Machine-learning estimates, not calculations

formula	functional	remark	work of separation [J/m²]
AlP(110) covered by Y₃Ge₄(001)	surrogate r2SCAN+rVV10	this method failed a lab check: work of separation	1.78
TiSi₂(010) (Fddd) covered by Ag₂F(10-10)	surrogate r2SCAN+rVV10	-	2.16
Mg₂Si(110) covered by Nb₂AlC(10-10)	surrogate r2SCAN+rVV10	this method failed a lab check: work of separation	1.75
Sm₂O₂S(01-11) covered by KrF₂(101)	surrogate r2SCAN+rVV10	-	2.01
RbYS₂(10-11) covered by K₂PdCl₄(111)	surrogate r2SCAN+rVV10	-	0.61
P6/mmm AlB2(0001) on P42/nmc HfO2(101)	surrogate r2SCAN+rVV10	this method failed a lab check: work of separation	1.37
I4/mmm TiAl3(112) on Fm-3m CaF2(110)	surrogate r2SCAN+rVV10	this method failed a lab check: work of separation	0.63
Na(110)/NaCl(001) interface	surrogate r2SCAN+rVV10	this method failed a lab check: a work of adhesion's change between two substrates	0.19
RbAlF₄(100) covered by Zn(0001)	surrogate r2SCAN+rVV10	this method failed a lab check: work of separation	0.31
I4/mmm TaNi2(110) on Cmcm KCuO2(010)	surrogate r2SCAN+rVV10	this method failed a lab check: work of separation	0.33
Ni₃Sn₄(100) covered by Pd₄Se(110)	surrogate r2SCAN+rVV10	-	3.4
P-62m Pd2Ge(10-10) on P4/nbm BaAl2Te4(100)	surrogate r2SCAN+rVV10	this method failed a lab check: work of separation	0.78
NiAs(10-11) covered by ZrRu(100)	surrogate r2SCAN+rVV10	-	3.77
Pm-3m HoTl(100) on Fm-3m LaMg3(111)	surrogate r2SCAN+rVV10	-	2.13
PbS(111) covered by Ti₅Si₃(0001)	surrogate r2SCAN+rVV10	this method failed a lab check: work of separation	2.4
LaSeF(10-10) covered by β-MoTe₂(001)	surrogate r2SCAN+rVV10	this method failed a lab check: work of separation	0.2